About these data: all values are estimated by a machine-learned model of the named method and are neither calculated nor measured. Some random noise has been added.

Here the capture energy (drop in energy on adding one neutral interstitial to the neutral cluster) for interstitial Cr held at a vacancy decorated with three Sb on adjacent substitutional sites in α-Ge is given by surrogate DFT-HSE06 as 2.1 eV.
With the surrogate DFT-HSE06 functional, the binding energy of the added interstitial for interstitial Zn held at the vacancy-centred SeV cluster in silicon (Si) (remark: all defects neutral) works out to 4.8 eV.
Our surrogate DFT-HSE06 estimate of the incremental interstitial binding energy for a vacancy whose nearest neighbours include three C in diamond-cubic Ge with interstitial Zr attached (remark: all defects neutral) is about 6.06 eV.
Checked the surrogate DFT-HSE06 interstitial-to-cluster binding energy for a dopant-vacancy complex of composition In2V in Ge with one Au atom in an interstitial position attached (remark: all defects neutral) and got 3.79 eV.
For the binding energy (neutral pair from neutral constituents, positive if bound) of Pd on Si's site next to interstitial Sc in diamond cubic Si (Fd-3m), surrogate DFT-HSE06 yields 2.0 eV.
